Surrogate-model predictions

beta-Si3N4, interstitial H atom and Ba at a site normally held by Si on neighbouring sites by estimated HSE06 -> binding energy (positive if they attract) (Ba_Si(-2) + H_i(+1) → Ba_Si–H_i(-1)) 2.74 eV
wurtzite ZnO (P63mc), nearest-neighbour pair of the Cu_i defect and the Ga_Zn substitutional defect by estimated HSE06 -> association energy for Ga_Zn(+1) + Cu_i(+2) → Ga_Zn–Cu_i(+3) -1.12 eV
wurtzite GaN, hafnium in place of one gallium atom next to a Ta_Ga substitution by estimated HSE06 -> binding energy in the neutral charge state 0.39 eV
monoclinic HfO2, single Al atom replacing Hf as a nearest neighbour of an interstitial O atom by surrogate HSE06 -> binding energy (positive if they attract) (Al_Hf(-1) + O_i(-2) → Al_Hf–O_i(-3)) 0.03 eV